# Values estimated by a neural network for materials that may not exist

Ac3Zn14Hg10Bi9S42 (C2/m) / ML-DFT-r2SCAN / mean lattice thermal conductivity with one isotope of each element at 300 K by the Boltzmann equation in r2SCAN 0.74 W/(m K)
ZnAl2SiN4 (Pmn21), temperature: 300 / ML-DFT-r2SCAN / mean lattice thermal conductivity with one isotope of each element at 300 K by the Boltzmann equation in r2SCAN 75 W/(m K)
GeS₂ (P6₃/mmc) / ML-r²SCAN+rVV10 / mean lattice thermal conductivity with one isotope of each element at 300 K by the Boltzmann equation in r2SCAN 10.6 W/(m K)
ordered ZnSe₀.₂Te₀.₈ (I-4m2), temperature: 300 / ML-r²SCAN+rVV10 / mean lattice thermal conductivity with one isotope of each element at 300 K by the Boltzmann equation in r2SCAN 11.5 W/(m K)
Zn₂YTaO₆ (R3), temp. 300 K / ML-DFT-r2SCAN / isotopically pure lattice thermal conductivity 2.56 W/(m K)
Y₂Te₃ (Fddd), temp. 300 K / ML-DFT-r2SCAN / isotopically pure lattice thermal conductivity 2.71 W/(m K)
LiInO2 (R-3m) / ML-DFT-r2SCAN / mean lattice thermal conductivity with one isotope of each element at 300 K by the Boltzmann equation in r2SCAN 4.4 W/(m K)
gillardite (Cu₃Ni(OH)₆Cl₂), temp. 300 K / ML-r²SCAN+U / isotopically pure lattice thermal conductivity 6.3 W/(m K)
Hf₇MgSe₁₄S (P1), temp. 300 K / ML-DFT-r2SCAN / isotopically pure lattice thermal conductivity 3.11 W/(m K)
Bi₂MgO₄ (R3m), temp. 300 K / ML-DFT-r2SCAN / isotopically pure lattice thermal conductivity 2.96 W/(m K)
Be₁₂Si₃As₈P₄ (Amm2) / ML-r²SCAN+rVV10 / mean lattice thermal conductivity with one isotope of each element at 300 K by the Boltzmann equation in r2SCAN 47 W/(m K)
Na4Ca2MgZr2N6 (C2/m) / ML-DFT-r2SCAN / mean lattice thermal conductivity with one isotope of each element at 300 K by the Boltzmann equation in r2SCAN 5.2 W/(m K)
Ba₅Sn₂As₆ (Pbam) / ML-r²SCAN+rVV10 / mean lattice thermal conductivity with one isotope of each element at 300 K by the Boltzmann equation in r2SCAN 1.61 W/(m K)
Ca2(O2)Cl2 (C2/m) / ML-DFT-r2SCAN / mean lattice thermal conductivity with one isotope of each element at 300 K by the Boltzmann equation in r2SCAN 5.0 W/(m K)
MgAs (Pbca), temp. 300 K / ML-DFT-r2SCAN / isotopically pure lattice thermal conductivity 4.6 W/(m K)
Cs₂RuH₈ (C2/c), temp. 300 K / ML-DFT-r2SCAN / isotopically pure lattice thermal conductivity 1.04 W/(m K)